All results below come from a machine-learned surrogate that estimates what the named method would give; none is a calculation or measurement. Some random noise has been added.

[ML-predicted HSE06 hybrid DFT] The binding energy (positive if they attract) (between neutral defects) for the Li–Cu complex (Li<sub>Ge</sub>–Cu<sub>i</sub>) in diamond-cubic Ge is 1.6 eV.
In ML-predicted r2SCAN meta-GGA, the segregation energy (dopant energy at the best interface site minus that inside the semiconductor) associated with substitutional Zn where Mo meets Ge(111) (remark: an idealized interface) is -0.82 eV.
Note that the ML-predicted r2SCAN meta-GGA dopant segregation energy for Se on a host lattice site at the Si(111) face beneath a layer of HfIr3 (relaxed from COD 1522740) (remark: an idealized interface) is about -2.38 eV.
Question: For a single Li interstitial trapped by the vacancy-centred NV cluster in silicon (Si), what is the trap binding energy (last interstitial only, all species neutral, positive if trapped) in ML-predicted HSE06 hybrid DFT? Answer: 2.31 eV.
For the film-substrate work of separation (including relaxation, with the impurity remaining on the surface where it is more stable) of Sb(0001)/matlockite-structured LaOBr(001) with Mg at an areal density of 10.2 nm^-2 between film and substrate (remark: this method failed a lab check: a work of adhesion's change between two substrates), ML-predicted r²SCAN+rVV10 yields 0.37 J/m².
